Calculated results with some random noise added

According to approximate HSE06, C on O's site in α-Al2O3 (R-3c) has a 0/-1 thermodynamic level (from VBM) of 3.94 eV.
According to approximate HSE06, Ca on Hf's site next to La on Hf's site in monoclinic HfO2 (remark: the host may rearrange around Ca_Hf–La_Hf(0); the host may rearrange around Ca_Hf–La_Hf(-1)) has a 0/-1 charge-state transition energy above the VBM of 1 eV.